Estimates, from a fitted model

Columns: ML-estimated linear thermal expansion coefficient [10⁻⁶/K]; ML-estimated hardness [GPa]; ML-estimated shear modulus [GPa]; ML-estimated thermal conductivity λ [W/(m K)]
Er0.96Sm0.04Si: 10.7 6.0 68 16.3
Ti₄Pd₃Ir: 11.8 4.02 46.3 11.2
KRhO₂: 11.2 6.5 63 7.6
SrCo3As4O14: 10.3 5.2 42.4 2.46
Ti₂SB: 8.7 10.6 110 31.1
Sr₂LaNbO₆: 9.1 6.3 57 1.70
Gd₂Ir₄O₁₁: 6.1 9.2 64 7.6
GaNi₀.₀₂N₀.₉₈ (P6₃mc, hexagonal): 3.8 16.2 114 83
In₁₆Rh₇O₆: 13.1 4.29 43.1 12.0
Mo₀.₉₉₀₃Te₀.₀₀₉₇: 5.3 2.30 124 129
F9ScSrZr: 5.9 3.45 28.8 1.84
Nb0.7Te2Mo0.3: 12.0 2.17 23.9 2.46
Re₂O: 6.5 13.5 151 28.9
Re₀.₈Ir₀.₂: 5.6 7.7 210 47.3
TbTe₁₃: 18.5 0.95 15.5 4.62
ZnNiGeO₄: 8.8 9.1 72 4.48